Estimated by a model fitted to DFT

According to ML-predicted r2SCAN+rVV10, Cs2PbCl6 (100) (Fm-3m) covered by CsPbF3 (100) (Pm-3m) has a work of separation W_sep of 0.28 J m⁻². According to ML-predicted r2SCAN+rVV10, Ti2C (110) (Fd-3m) covered by TaSe3 (001) (P21/m) has a work of separation W_sep of 3.51 J m⁻². According to ML-predicted r2SCAN+rVV10, Tl (0001) (P63/mmc) covered by V3Sb (111) (Pm-3n) has a work of separation W_sep of 2 J m⁻². According to ML-predicted r2SCAN+rVV10, Tb (10-10) (P63/mmc) covered by Nb3Sn (100) (Pm-3n) has a work of separation W_sep of 2.91 J m⁻². According to ML-predicted r2SCAN+rVV10, Sb2Te2Se (0001) (R-3m) covered by Sb (0001) (R-3m) (remark: this method failed a lab check: work of separation) has a work of separation W_sep of 0.38 J m⁻². According to ML-predicted r2SCAN+rVV10, Fm-3m Al(110) on Imm2 Cu2GeTe3(010) has a work of separation W_sep of 0.92 J m⁻². According to ML-predicted r2SCAN+rVV10, YB4 (100) (P4/mbm) covered by Nb (111) (Im-3m) has a work of separation W_sep of 3.05 J m⁻². According to ML-predicted r2SCAN+rVV10, CoAl (110) (Pm-3m) covered by Nb4O5 (100) (P42/nmc) has a work of separation W_sep of 3.4 J m⁻². According to ML-predicted r2SCAN+rVV10, B6O (01-12) (R-3m) covered by NiGe (001) (Pnma) (remark: this method failed a lab check: work of separation) has a work of separation W_sep of 2.56 J m⁻². According to ML-predicted r2SCAN+rVV10, Pm-3m ScPd3(111) on Im-3m Li(111) has a work of separation W_sep of 2.21 J m⁻². At the ML-predicted r2SCAN+rVV10 level, Fm-3m CoSi2(111) on I4/mmm MoSi2(001) shows a work of separation W_sep of 3.03 J m⁻². According to ML-predicted r2SCAN+rVV10, ZrGe (001) (Pnma) covered by Ti3Se4 (10-10) (P63/m) has a work of separation W_sep of 1.46 J m⁻². At the ML-predicted r2SCAN+rVV10 level, Imma BaPbO3(110) on R-3m CsICl2(01-12) shows a work of separation W_sep of 0.27 J m⁻². At the ML-predicted r2SCAN+rVV10 level, Cu3Au (111) on a GaN (11−20) substrate (remark: this method failed its lab check) shows a work of separation W_sep of 1.61 J m⁻². According to ML-predicted r2SCAN+rVV10, Ni (001) on a TiAl-terminated Ti3AlN (001) substrate (remark: this method has passed no lab check, and failed one on pairs that react) has a work of separation W_sep of 4.4 J m⁻². At the ML-predicted r2SCAN+rVV10 level, Cmce Ga(100) on F-43m ZnTe(111)B (remark: this method failed a lab check: work of separation) shows a work of separation W_sep of 0.7 J m⁻².